# Output of a DFT surrogate (not simulated directly)

compound, space group, system, functional, remark, result
amorphous Ga26Te58Se16, -, -, ML-r2SCAN+D3, a learned potential made the glass, estimated energy gap excluding band tails 1.08 eV
NaSrYCl6, P-31c, -, ML-r2SCAN+rVV10, -, effective mass (holes) 4.3 m_0
triclinic NaRhOF₄, P1̄, -, ML-r2SCAN+U, without LO-TO splitting, highest-frequency Γ mode without LO–TO splitting 951 1/cm
CuIn3P2Te2, P-4m2, "neutral Cu vacancy, Cu-rich", ML-r2SCAN+rVV10, -, formation energy 0.24 eV
trigonal CsPaAs₂, P3̄m1, (0001) surface plane, ML-RPBE, -, "OH adsorption energy using the revised PBE functional of Hammer, Hansen and Nørskov -0.35 eV"
W (100)/1L-ZrNCl, -, -, ML-r2SCAN+rVV10, -, rigid work of separation 1.16 J/m2
tetragonal Ba₈AgP₅, I4̄, -, ML-r2SCAN+rVV10, -, electron effective mass m* 1.95 m_0
tetragonal YZnAsO, P4/nmm, "Y and Zn on each other's sites, charge: 0", ML-r2SCAN, -, formation energy of a close antisite pair 5.00 eV
amorphous Nb68W23Si9 oxide, -, -, ML-r2SCAN, a learned potential made the glass, static dielectric constant 16.2
orthorhombic Tl₄Sn₂S₃O₃, Imma, -, ML-r2SCAN+U, -, electron effective mass m* 0.40 m_0
"amorphous SiO₂/HfO₂ with a mixed-oxide dipole layer (50% Rb, 50% Zr)", -, -, ML-r2SCAN, a learned potential made the glass; this method failed a lab check; the HfO2 is largely crystalline, change in threshold voltage -1.154 V
orthorhombic MoO₃, Pnma, vanadium incorporated on the Mo sublattice, ML-r2SCAN+rVV10 with HSE06 band edges, further charges may be stable, (0/-1) CTL above the VBM 1.64 eV
tetragonal YAgSe₂, P4̄2₁m, -, ML-r2SCAN+rVV10, -, mean κ_lat at 300 K with no phonon–isotope scattering (r2SCAN phonon BTE) 1.47 W m⁻¹ K⁻¹
"tetragonal TlSe (100)/cubic C (111), lattice match 2", -, -, ML-r2SCAN+rVV10 with HSE06 band edges, -, E_v(film) - E_v(substrate) 1.40 eV
hexagonal WN (101̄2) on a hexagonal WC (101̄0) substrate, -, -, ML-r2SCAN+rVV10, this method failed a lab check, work of separation per unit area 5.86 J/m2
ZrTe₂/1L-BiOCl, -, -, ML-r2SCAN+rVV10 with HSE06 band edges, this method failed a lab check, electron barrier height 0.32 eV
hexagonal PdCu₆Ga, P6̄m2, -, ML-r2SCAN, -, formation energy per atom -0.11 eV atom⁻¹
P63/mmc Hf(0001) on P21/c LaVO4(010), -, -, ML-r2SCAN+rVV10 with HSE06 band edges, this method failed a lab check, electron barrier height 0.65 eV
melt-quenched amorphous (CaO)₀.₄₆₆(SiO₂)₀.₃₉₈(Al₂O₃)₀.₁₃₆, -, -, ML-r2SCAN+rVV10, a learned potential made the glass, volumetric mass density 2.81 g/cm³
orthorhombic Cd₂GeAs₄ (001)/λ-LaBO₃ (101), -, -, ML-r2SCAN+rVV10 with HSE06 band edges, -, E_v(film) - E_v(substrate) 2.75 eV
rhombohedral Zr₄Cu₃NiO₁₂, R3̄m, "Niᵢ migration, ion charge: 2, path: the easiest", ML-HSE06 on a learned potential's paths, -, activation barrier for hopping 1.60 eV
tetragonal LiAlSe₂, I4̄2d, "V_Li migration, ion charge: 1, path: the easiest", ML-HSE06 on a learned potential's paths, -, activation barrier for hopping 0.54 eV
Hf3Bi, P42/n, (103) surface, ML-r2SCAN+rVV10, -, E_vac − E_F 3.77 eV
orthorhombic VB (010) on a trigonal Te (101̄0) substrate, -, -, ML-r2SCAN+rVV10, this method failed a lab check, work of separation per unit area 3.27 J/m2